We used a machine-learned model to estimate what the named method would give for every value below; these are not calculations or measurements. Some random noise has been added.

Surrogate HSE06 predicts the binding energy (neutral defects, positive if bound) for a Co–Nb defect pair (Co$_{Si}$–Nb$_{Si}$) in zinc-blende SiGe (F$\bar{4}$3m, alloy in an ordered configuration) to be 1.3 eV.
Note that the surrogate r2SCAN interfacial segregation energy for interstitial Cr in the interfacial region of Be (hcp)/Ge(110) (remark: an idealized interface) is about -2.2 eV.
Entry for substitutional In at the amorphous SrO/SiGe(100) interface (remark: an idealized interface; a learned potential made the glass): surrogate r2SCAN segregation energy (final minus initial energy as the dopant leaves the semiconductor interior for the best interface site) = about -0.6 eV.
With exchange and correlation described by surrogate HSE06, the binding energy (positive if they attract) (between neutral defects) for P on C's site next to Sb on Si's site in 3C-SiC (F-43m) is 0.6 eV.
The surrogate HSE06 data give the complex binding energy (neutral pair from neutral constituents, > 0 is attractive) for interstitial O paired with substitutional Bi on the O site in beta-gallium sesquioxide (C2/m, No. 12) as about 2.58 eV.
The short answer is that the surrogate HSE06 binding energy (positive if they attract) (between neutral defects) for a defect pair of the Ag interstitial and the Li interstitial in elemental silicon is about 0.35 eV.
Property: pairing energy (positive = bound) for neutral pair from neutral constituents; system: a defect pair of gold incorporated on the zinc sublattice and rhenium incorporated on the zinc sublattice in zinc-blende ZnTe; surrogate HSE06 value: about 2.3 eV.
Applied to the nearest-neighbour pair of substitutional As on the Mo site and the Ni adatom in single-layer MoTe2 (remark: all defects neutral), surrogate HSE06 gives the pairwise binding energy as 2.1 eV.
In surrogate HSE06, the binding energy for neutral defects (> 0 is attractive) associated with a hydrogen–zinc defect pair (H_O–Zn_i) in Si2N2O (Cmc21) is 2.7 eV.
In this work, the pairing energy (positive if bound) for neutral pair from neutral constituents for interstitial Cr next to interstitial Nb in diamond-cubic Ge (Fd-3m) at the surrogate HSE06 level is 2.01 eV.
